According to ML-r²SCAN and r²SCAN+rVV10, dipotassium tetraiodozincate (space group P2_1, #4) has an ionic dielectric constant of 2.99. According to ML-r²SCAN and HSE06, PdHoSb (space group F-43m, #216) has an ionic dielectric constant of 2.49.